Predictions of a model fitted to DFT for possibly hypothetical materials (not first-principles results)

Y5Rh4Pd (space group P4/mmm), (101) surface by ML-r2SCAN → work function 3.20 eV
Mn3V3Ag6O14 (space group Pm), (010) surface by ML-r2SCAN → work function 4.92 eV
YSb₂P₂(110) (space group #42) by ML-r2SCAN → work function 4.44 eV
Pm₅Ir₃(101̄1) (space group #193) by ML-r2SCAN → work function 2.88 eV
LaRuC2 (space group Cmcm), (100) surface by ML-r2SCAN → work function 2.94 eV
CrRe₂B(021) (space group #63) by ML-PBEsol → work function 4.93 eV
Hf₄Zr₃Sc₂NbN₆(101̄0) (space group #194) by ML-r2SCAN → work function 3.43 eV
YbPb₃(211) (space group #221) by ML-r2SCAN → work function 3.67 eV
SrZnBi₂(100) (space group #62) by ML-r2SCAN → work function 3.62 eV
SrCdSn(101̄0) (space group #186) by ML-r2SCAN → work function 2.33 eV
Er3Ni4Ge4 (space group Immm), (123) surface by ML-vdW-DF-cx → work function 4.10 eV
Cr₆IrPt(221) (space group #200) by ML-r2SCAN → work function 4.12 eV
NaScAs2 (space group P4/nmm), (001) surface by ML-r2SCAN → work function 2.02 eV
Ca₂Rh₃Pt(123̄8) (space group #166) by ML-r2SCAN → work function 3.45 eV
HfFeCo₂(111) (space group #123) by ML-r2SCAN → work function 4.13 eV
Hf₃SiO(130) (space group #63) by ML-r2SCAN → work function 3.74 eV